{"compound": "amorphous Y49Zr43La8 oxynitride with 20% N", "method": "ML-r2SCAN+rVV10", "remark": "a learned potential made the glass", "Young's modulus [GPa]": 117}
{"compound": "a-Si₀.₄₆B₀.₂₈Al₀.₂₁Li₀.₀₅O₁.₆₈", "method": "ML-r2SCAN+rVV10", "remark": "a learned potential made the glass", "Young's modulus [GPa]": 59}
{"compound": "a-S₀.₅₆Ge₀.₂₃Hf₀.₂₁", "method": "ML-r2SCAN+rVV10", "remark": "a learned potential made the glass", "Young's modulus [GPa]": 44}
{"compound": "a-S₀.₅₆Sb₀.₂₃Te₀.₁₄Ag₀.₀₇", "method": "ML-r2SCAN+rVV10", "remark": "a learned potential made the glass", "Young's modulus [GPa]": 22}
{"compound": "amorphous zirconium aluminum gallium silicon oxynitride (Al/(Zr+Al+Ga+Si) = 0.3, Ga/(Zr+Al+Ga+Si) = 0.19, Si/(Zr+Al+Ga+Si) = 0.12, N/(N+O) = 0.4)", "method": "ML-r2SCAN+rVV10", "remark": "a learned potential made the glass", "Young's modulus [GPa]": 148}
{"compound": "a-Ta₀.₆₁Zr₀.₂₉Hf₀.₁O₂.₃", "method": "ML-r2SCAN+rVV10", "remark": "a learned potential made the glass", "Young's modulus [GPa]": 108}
{"compound": "a-Si-C-N (35 at.% C and 13 at.% N, balance Si, ρ = 2.650 g/cm³)", "method": "ML-r2SCAN+rVV10", "remark": "a learned potential made the glass", "Young's modulus [GPa]": 234}
{"compound": "amorphous Zr₀.₃₈Mg₀.₃₇Ti₀.₁₅Si₀.₁ alloy", "method": "ML-r²SCAN", "remark": "a learned potential made the glass; the modulus is about 15% above a fully relaxed glass's", "Young's modulus [GPa]": 73}
{"compound": "amorphous Y59Hf41 oxynitride with 41% N", "method": "ML-r2SCAN+rVV10", "remark": "a learned potential made the glass", "Young's modulus [GPa]": 123}
{"compound": "a-H₀.₆₇Nb₀.₂₈N₀.₀₅ (ρ = 2.944 g/cm³)", "method": "ML-r2SCAN+rVV10", "remark": "a learned potential made the glass", "Young's modulus [GPa]": 339}
{"compound": "amorphous Sb66Te29S5", "method": "ML-r2SCAN+rVV10", "remark": "a learned potential made the glass", "Young's modulus [GPa]": 26}
{"compound": "amorphous In67Ge19Si9Se5 oxide", "method": "ML-r2SCAN+rVV10", "remark": "a learned potential made the glass", "Young's modulus [GPa]": 94}
{"compound": "amorphous W93B7 oxynitride with 16% N", "method": "ML-r2SCAN+rVV10", "remark": "a learned potential made the glass", "Young's modulus [GPa]": 56}
{"compound": "a-S₀.₄₅As₀.₃Sb₀.₂₅", "method": "ML-r2SCAN+rVV10", "remark": "a learned potential made the glass", "Young's modulus [GPa]": 20}
{"compound": "a-Fe₀.₃₈P₀.₃₆Si₀.₁₆Ta₀.₁", "method": "ML-r²SCAN", "remark": "a learned potential made the glass; the modulus is about 15% above a fully relaxed glass's", "Young's modulus [GPa]": 162}
{"compound": "amorphous B56C14N23H7 at 2.337 g/cm³", "method": "ML-r2SCAN+rVV10", "remark": "a learned potential made the glass", "Young's modulus [GPa]": 266}
{"compound": "a-Si₀.₆₇Zr₀.₃₃O₂", "method": "ML-r2SCAN+rVV10", "remark": "a learned potential made the glass", "Young's modulus [GPa]": 72}
{"compound": "amorphous Si63Ti19Ca18 oxide", "method": "ML-r2SCAN+rVV10", "remark": "a learned potential made the glass", "Young's modulus [GPa]": 69}
{"compound": "a-La₀.₅₄Ta₀.₂₅Mg₀.₁₃Ba₀.₀₈O₁.₆₅", "method": "ML-r2SCAN+rVV10", "remark": "a learned potential made the glass", "Young's modulus [GPa]": 82}
{"compound": "amorphous Nb54Bi35Ga9Al2 oxide", "method": "ML-r2SCAN+rVV10", "remark": "a learned potential made the glass", "Young's modulus [GPa]": 62}
{"compound": "a-Te₀.₆Zr₀.₂₁Zn₀.₁₄Hf₀.₀₅O₁.₈₆", "method": "ML-r2SCAN+rVV10", "remark": "a learned potential made the glass", "Young's modulus [GPa]": 58}
{"compound": "a-Si₀.₈₉Ta₀.₁₁O₂.₀₆", "method": "ML-r2SCAN+rVV10", "remark": "a learned potential made the glass", "Young's modulus [GPa]": 67}
{"compound": "a-Zr₀.₇₃Ga₀.₁₇Ba₀.₁O₁.₈₁", "method": "ML-r2SCAN+rVV10", "remark": "a learned potential made the glass", "Young's modulus [GPa]": 117}
{"compound": "amorphous silicon-carbon-hydrogen (23 at.% Si, 57 at.% C and 20 at.% H, ρ = 2.647 g/cm³)", "method": "ML-r2SCAN+rVV10", "remark": "a learned potential made the glass", "Young's modulus [GPa]": 248}
{"compound": "amorphous C67Si33 at 2.563 g/cm³", "method": "ML-r2SCAN+rVV10", "remark": "a learned potential made the glass", "Young's modulus [GPa]": 231}
{"compound": "a-Zn₀.₅₅Ge₀.₃₂In₀.₁₃O₁.₃₈", "method": "ML-r2SCAN+rVV10", "remark": "a learned potential made the glass", "Young's modulus [GPa]": 86}
{"compound": "a-Se₀.₆₃Si₀.₂₈Ge₀.₀₉", "method": "ML-r2SCAN+rVV10", "remark": "a learned potential made the glass", "Young's modulus [GPa]": 15}
{"compound": "amorphous hafnium aluminum lanthanum oxynitride (Al/(Hf+Al+La) = 0.07, La/(Hf+Al+La) = 0.06, N/(N+O) = 0.33)", "method": "ML-r2SCAN+rVV10", "remark": "a learned potential made the glass", "Young's modulus [GPa]": 155}
{"compound": "a-Al₀.₃₄Si₀.₃B₀.₂Zn₀.₁₆O₁.₅₇", "method": "ML-r2SCAN+rVV10", "remark": "a learned potential made the glass", "Young's modulus [GPa]": 77}
{"compound": "amorphous Zr₀.₅₆Si₀.₂₅W₀.₁₃Cu₀.₀₆ alloy", "method": "ML-r²SCAN", "remark": "a learned potential made the glass; the modulus is about 15% above a fully relaxed glass's", "Young's modulus [GPa]": 122}
{"compound": "amorphous La80Ga20 oxide", "method": "ML-r2SCAN+rVV10", "remark": "a learned potential made the glass", "Young's modulus [GPa]": 80}
{"compound": "a-Al₀.₇₂Ta₀.₂₈O₁.₇₈", "method": "ML-r2SCAN+rVV10", "remark": "a learned potential made the glass", "Young's modulus [GPa]": 136}